# Properties predicted by machine learning for possibly hypothetical materials (not calculations)

We ran ML-r2SCAN+rVV10 on a film of thortveitite-type In2Si2O7 (110) on tetragonal Sr3SiO5 (110) (remark: this method failed a lab check) and found that its work of separation per unit area is 1.37 J m-2. When P42/mnm SnO2(110) on P63/mmc Tm(10-11) is calculated with ML-r2SCAN+rVV10 (remark: this method failed a lab check), the work of separation per unit area is 5.13 J m-2. When a film of cubic ScS (100) on fcc Cu (111) is calculated with ML-r2SCAN+rVV10 (remark: this method failed a lab check), the work of separation per unit area is 1.63 J m-2. When a film of tetragonal TmOI (001) on cubic AlP (100) is calculated with ML-r2SCAN+rVV10 (remark: this method failed a lab check), the work of separation per unit area is 0.27 J m-2. We ran ML-r2SCAN+rVV10 on a film of orthorhombic CaZrO3 (001) on cubic TiCoSb (100) (remark: this method failed a lab check) and found that its work of separation per unit area is 1.85 J m-2. We ran ML-r2SCAN+rVV10 on a film of δ-NbN (100) on cubic BAs (110) (remark: this method failed a lab check) and found that its work of separation per unit area is 1.43 J m-2. When a film of monoclinic Ag2SiS3 (001) on antifluorite Na2Te (110) is calculated with ML-r2SCAN+rVV10 (remark: this method failed a lab check), the work of separation per unit area is 0.56 J m-2. We ran ML-r2SCAN+rVV10 on a film of trigonal CuScS2 (11-20) on antifluorite Mg2Si (111) (remark: this method failed a lab check) and found that its work of separation per unit area is 0.86 J m-2. When I41/amd Sn(100) on Pnma CaMnO3(100) is calculated with ML-r2SCAN+rVV10 (remark: this method failed a lab check), the work of separation per unit area is 1.62 J m-2. When a film of orthorhombic SrN6 (001) on orthorhombic Ta5B6 (111) is calculated with ML-r2SCAN+rVV10 (remark: this method failed a lab check), the work of separation per unit area is 1.59 J m-2. When a film of bcc Cs (110) on paraelectric BaAl2O4 (10-10), lattice match 2 is calculated with ML-r2SCAN+rVV10 (remark: this method failed a lab check), the work of separation per unit area is 0.88 J m-2. When a film of post-perovskite CaPtO3 (110) on tetragonal CuInSe2 (103) is calculated with ML-r2SCAN+rVV10 (remark: this method failed a lab check), the work of separation per unit area is 1.74 J m-2. When Pm-3m YMg(100) on Fm-3m Co2FeAl(100) is calculated with ML-r2SCAN+rVV10 (remark: this method failed a lab check), the work of separation per unit area is 3.58 J m-2. When a film of trigonal ZrS2 (0001) on tetragonal TaO2 (100) is calculated with ML-r2SCAN+rVV10 (remark: this method failed a lab check), the work of separation per unit area is 0.42 J m-2. We ran ML-r2SCAN+rVV10 on a film of fcc Rh (100) on orthorhombic MgSiN2 (100) (remark: this method failed a lab check) and found that its work of separation per unit area is 2.71 J m-2. When a film of tetragonal Ba2ZnN2 (110) on monoclinic SrBi2O4 (100) is calculated with ML-r2SCAN+rVV10 (remark: this method failed a lab check), the work of separation per unit area is 0.48 J m-2. When F-43m ZnTe(110) on R-3m MgAl2Se4(0001) is calculated with ML-r2SCAN+rVV10 (remark: this method failed a lab check), the work of separation per unit area is 0.17 J m-2. When a film of monoclinic LaTaO4 (100) on cubic BAs (110) is calculated with ML-r2SCAN+rVV10 (remark: this method failed a lab check), the work of separation per unit area is 0.65 J m-2. When a film of cubic ZrO2 (111) on hexagonal MoSe2 (0001), lattice match 2 is calculated with ML-r2SCAN+rVV10 (remark: this method failed a lab check), the work of separation per unit area is 0.38 J m-2. When Im-3m W(111) on Cmcm Sr2Ta2O7(010), fit 2 is calculated with ML-r2SCAN+rVV10 (remark: this method failed a lab check), the work of separation per unit area is 1.55 J m-2. We ran ML-r2SCAN+rVV10 on a film of cubic LiCl (100) on kesterite Cu2ZnSnS4 (100), lattice match 2 (remark: this method failed a lab check) and found that its work of separation per unit area is 0.15 J m-2. When R-3m Y2C(0001) on P-3m1 TiS2(0001) is calculated with ML-r2SCAN+rVV10 (remark: this method failed a lab check), the work of separation per unit area is 3.01 J m-2. We ran ML-r2SCAN+rVV10 on a film of α2-Ti3Al (20-21) on tetragonal Zr2Ni (101) (remark: this method failed a lab check) and found that its work of separation per unit area is 3.83 J m-2. When F-43m CdTe(110) on Fd-3m Si(100) is calculated with ML-r2SCAN+rVV10 (remark: this method failed a lab check), the work of separation per unit area is 1.18 J m-2. We ran ML-r2SCAN+rVV10 on a film of cubic InP (100) on monoclinic InGa3N4 (010) [wurtzite (11-20)] (remark: this method failed a lab check) and found that its work of separation per unit area is 1.63 J m-2. When a film of hexagonal MnSb (10-11) on orthorhombic BiF3 (100) is calculated with ML-r2SCAN+rVV10 (remark: this method failed a lab check), the work of separation per unit area is 1.17 J m-2. We ran ML-r2SCAN+rVV10 on a film of zircon-type HfSiO4 (101) on tetragonal BaAu2O4 (110), lattice match 2 (remark: this method failed a lab check) and found that its work of separation per unit area is 1.96 J m-2. When a film of tetragonal Sr2ZnN2 (001) on orthorhombic LiC (011) is calculated with ML-r2SCAN+rVV10 (remark: this method failed a lab check), the work of separation per unit area is 0.79 J m-2. When Pm-3m HfRu(100) on I-42d MgSiAs2(001) is calculated with ML-r2SCAN+rVV10 (remark: this method failed a lab check), the work of separation per unit area is 3.43 J m-2. When P-6m2 TaN(11-20) on R-3m YOF(0001) is calculated with ML-r2SCAN+rVV10 (remark: this method failed a lab check), the work of separation per unit area is 1.06 J m-2. We ran ML-r2SCAN+rVV10 on I4/mcm Ni2B(101) on Fd-3m Si(110) (remark: this method failed a lab check) and found that its work of separation per unit area is 3.68 J m-2. We ran ML-r2SCAN+rVV10 on a film of CaCu5-type ThIr5 (11-21) on tetragonal AlInP2 (100) [zincblende (110)], lattice match 2 (remark: this method failed a lab check) and found that its work of separation per unit area is 3.11 J m-2.